Co2Ni9Ga in P4/mmm
functional: ML-DFT (r2SCAN)
compression modulus: 212 GPa

K2PtS2(001) on top of BAsO4(100)
functional: ML-r2SCAN+rVV10 with HSE06 band edges
band offset VBM(K2PtS2) − VBM(BAsO4): 5.07 eV